Machine-learning estimates, not calculations

crystal; functional; remark; work of separation per unit area [J m⁻²]
tetragonal titanium diantimonide (112) on cubic magnesium stannide (111); estimated r2SCAN+rVV10; this method failed a lab check: work of separation; 0.91
orthorhombic Ir2Si(010) on monoclinic tantalum oxynitride (100); estimated r2SCAN+rVV10; this method failed a lab check: work of separation; 1.47
P63/mmc Ru(0001) on Fm-3m Co2FeGa(111); estimated r2SCAN+rVV10; -; 4.82
rhombohedral bismuth ferrite (11-20) on antifluorite potassium telluride (110); estimated r2SCAN+rVV10; -; 1.06